Formula; Space group; Theory; K_0 [GPa]
Sn12SeS7O4; Pmm2; ML-r²SCAN+rVV10; 30.2
As4 Ba1 Pd6; I4/mmm; ML-DFT (r2SCAN); 110